All results below come from a machine-learned surrogate that estimates what the named method would give; none is a calculation or measurement. Some random noise has been added.

Applied to Mo_i-Fe_i in diamond-cubic Ge, ML-estimated HSE gives the complex binding energy (> 0 is attractive) for neutral pair from neutral constituents as about 1.4 eV.
Here the relaxed separation energy per unit area for a layer of Cr(110) on a substrate of TiO2(100) (rutile structure) with Si at a coverage of 0.75 ML sandwiched between them (remark: this method failed a lab check: a work of adhesion's change between two substrates) is given by ML-estimated r2SCAN+rVV10 as 1.3 J/m2.
Q: What is the ML-estimated HSE binding energy (positive if they attract) (between neutral defects) for a chlorine–platinum defect pair (Clᵢ–Pt_Sc) in C-type scandium oxide? A: about 1.9 eV.
Here the relaxed adhesion energy (work per area to split the interface, minimized over which surface keeps the impurity) for Mo(110) deposited over Al at an areal density of 11.2 nm^-2 on La2O3(0001) (A-type sesquioxide type) (remark: this method failed a lab check: a work of adhesion's change between two substrates) is given by ML-estimated r2SCAN+rVV10 as 1.6 J/m2.
If you need the interface segregation energy (referenced to the dopant inside the semiconductor, negative if the best interface site attracts it) for the WN/Si(110) heterointerface hosting substitutional Te on the Si site (remark: an idealized interface), ML-estimated r²SCAN gives about -0.4 eV.
[ML-estimated r2SCAN+rVV10] The work of separation for Ru(0001)/Nb2O5(111) (B-type pentoxide type) with S at a coverage of 3/4 ML between film and substrate (remark: this method failed a lab check: a work of adhesion's change between two substrates) is 0.38 J/m2.
In the ML-estimated HSE description of the gallium–lanthanum complex (Ga_Si–La_Ge) in zinc-blende Si₀.₅Ge₀.₅ (ordered alloy), the association energy for neutral defects (energy cost of separating the pair) is about 1.02 eV.
The ML-estimated HSE data give the Eb for neutral pair from neutral constituents (positive = bound) for a pair made of substitutional Mn and substitutional Cl in Ge as about 1.4 eV.
We report the ML-estimated HSE complex binding energy (positive = bound) for neutral defects for an As-site vacancy paired with S replacing As in zinc-blende aluminum arsenide (F-43m) as about 1.1 eV.
Result for the Pb(111)/MgO(110) (rock salt type) interface with 4.0 F atoms per square nanometre (remark: not checked against measurements), ML-estimated r²SCAN level, work of separation after relaxation: about 1.58 J/m2.
We report the ML-estimated r²SCAN impurity-modified work of separation for C-terminated WC(0001) (tungsten carbide type) coated with Pd(001), with S at a coverage of 2/3 ML at the boundary (remark: not checked against measurements) as 1.6 J/m2.
The ML-estimated r²SCAN separation energy per unit area (after relaxation, impurity kept on the side that minimizes the energy) for the Cr(110)-on-KCl(110) (rock salt type) interface carrying Mn at 0.33 monolayer coverage (remark: not checked against measurements) is 0.6 J/m2.
Estimated relaxed film-substrate work of separation for Ir(111) bonded to Na2O(111) (antifluorite type) with P at 5.8 atoms per nm² in between (remark: this method failed a lab check: a work of adhesion's change between two substrates) (ML-estimated r2SCAN+rVV10): 0.6 J/m2.
For the V (bcc)/Si(110) interface with the Sc interstitial (remark: an idealized interface), we find the ML-estimated r²SCAN solute segregation energy (energy with the dopant at its preferred interface site less that with it in the semiconductor) to be about -3.3 eV.
Question: For a Sn atom occupying a Ti lattice site complexed with the Cr interstitial in tetragonal strontium titanate, what is the binding energy (positive if they attract) (between neutral defects) in ML-estimated HSE? Answer: 0.59 eV.
We consider a pair made of a Cd-for-B substitution and an interstitial Ta atom in zinc-blende BAs, for which the ML-estimated HSE complex binding energy for neutral pair from neutral constituents (isolated defects minus complex) is 1.7 eV.
The ML-estimated HSE result for the binding energy Eb for neutral pair from neutral constituents (positive = bound) of a pair made of La-site Ca and O-site Se in hexagonal lanthanum sesquioxide is 0.10 eV.
